ML-r²SCAN+rVV10 predicts that Mg(0001) bonded to Mo5Si3(101) (remark: this method failed a lab check) has an interface separation energy of 2.39 J/m^2. ML-r²SCAN+rVV10 gives CoAl(110) bonded to Si2N2O(110) (remark: this method failed a lab check) an interface separation energy of 1.95 J/m^2. ML-r²SCAN+rVV10 predicts that Ni(001) bonded to N-terminated Ta2N(11−21) (remark: this method failed a lab check) has an interface separation energy of 3.36 J/m^2. ML-r²SCAN+rVV10 predicts that Rh(111) bonded to Ta2C(01−12) (remark: this method failed a lab check) has an interface separation energy of 4.76 J/m^2. ML-r²SCAN+rVV10 gives Cu(111) bonded to Al2SiO5(101) (remark: this method failed a lab check) an interface separation energy of 0.71 J/m^2. ML-r²SCAN+rVV10 gives Rh(111) bonded to NbN(110) (remark: this method failed a lab check) an interface separation energy of 4.21 J/m^2. ML-r²SCAN+rVV10 predicts that Zn(0001) bonded to W2B(101) (remark: this method failed a lab check) has an interface separation energy of 3.20 J/m^2. ML-r²SCAN+rVV10 predicts that Ce(001) bonded to MgCO3(10−14) (remark: this method failed a lab check) has an interface separation energy of 0.81 J/m^2. ML-r²SCAN+rVV10 predicts that RuAl(110) bonded to LiTaO3(11−20) (remark: this method failed a lab check) has an interface separation energy of 1.64 J/m^2. ML-r²SCAN+rVV10 gives Pb(001) bonded to ZnF2(110) (remark: this method failed a lab check) an interface separation energy of 0.42 J/m^2. ML-r²SCAN+rVV10 predicts that Pd(001) on ZrC(001) (rock salt structure) (remark: this method failed a lab check) has an interface separation energy of 3.35 J/m^2. ML-r²SCAN+rVV10 gives Bi(0001) on GaPO4(01−12) (berlinite structure) (remark: this method failed a lab check) an interface separation energy of 0.32 J/m^2. ML-r²SCAN+rVV10 predicts that Al(111) bonded to Sr-terminated SrHfO3(101) (remark: this method failed a lab check) has an interface separation energy of 1.09 J/m^2. ML-r²SCAN+rVV10 gives Hf(0001) bonded to B-terminated Ta2B(001) (remark: this method failed a lab check) an interface separation energy of 4.83 J/m^2. ML-r²SCAN+rVV10 predicts that Al(111) bonded to YSi(111) (remark: this method failed a lab check) has an interface separation energy of 1.84 J/m^2. ML-r²SCAN+rVV10 gives Li(110) bonded to CeO2(111) (remark: this method failed a lab check) an interface separation energy of 1.93 J/m^2. ML-r²SCAN+rVV10 gives Pt(001) bonded to SrMoO4(001) (remark: this method failed a lab check) an interface separation energy of 0.83 J/m^2. ML-r²SCAN+rVV10 gives Fe(110) bonded to SrHfO3(001) (remark: this method failed a lab check) an interface separation energy of 1.78 J/m^2. ML-r²SCAN+rVV10 predicts that TiN(001) bonded to SrF2(110) (remark: this method failed a lab check) has an interface separation energy of 0.67 J/m^2. ML-r²SCAN+rVV10 gives Cu(001) on V2C(110) (ζ-Fe2N structure) (remark: this method failed a lab check) an interface separation energy of 3.55 J/m^2. ML-r²SCAN+rVV10 predicts that Au(001) on MgF2(101) (rutile structure) (remark: this method failed a lab check) has an interface separation energy of 0.45 J/m^2. ML-r²SCAN+rVV10 gives Mo(110) bonded to Pt-terminated PtCoO2(0001) (remark: this method failed a lab check) an interface separation energy of 6.32 J/m^2. ML-r²SCAN+rVV10 gives Co(0001) on LaGaO3(120) (orthorhombic perovskite structure) (remark: this method failed a lab check) an interface separation energy of 1.47 J/m^2. ML-r²SCAN+rVV10 predicts that Rh(111) on KCl(001) (rock salt structure) (remark: this method failed a lab check) has an interface separation energy of 0.52 J/m^2. ML-r²SCAN+rVV10 predicts that Pt(111) on WC-ended W2C(110) (ζ-Fe2N structure) (remark: this method failed a lab check) has an interface separation energy of 4.64 J/m^2. ML-r²SCAN+rVV10 gives Rh(001) bonded to TaN-terminated Ta2N(−12−11) (remark: this method failed a lab check) an interface separation energy of 5.33 J/m^2. ML-r²SCAN+rVV10 predicts that AgMg(110) bonded to MoN-terminated MoN(11−20) (remark: this method failed a lab check) has an interface separation energy of 2.31 J/m^2. ML-r²SCAN+rVV10 gives Sr(111) bonded to ZnWO4(010) (remark: this method failed a lab check) an interface separation energy of 1.63 J/m^2. ML-r²SCAN+rVV10 gives Au(001) bonded to Ti-terminated Ti2AlC(0001) (remark: this method failed a lab check) an interface separation energy of 4.57 J/m^2. ML-r²SCAN+rVV10 predicts that Al3Sc(111) bonded to ZrN(001) (remark: this method failed a lab check) has an interface separation energy of 1.91 J/m^2. ML-r²SCAN+rVV10 gives Cd(0001) bonded to RuSi(110) (remark: this method failed a lab check) an interface separation energy of 1.59 J/m^2. ML-r²SCAN+rVV10 gives TiN(001) bonded to ReO3(110) (remark: this method failed a lab check) an interface separation energy of 1.77 J/m^2.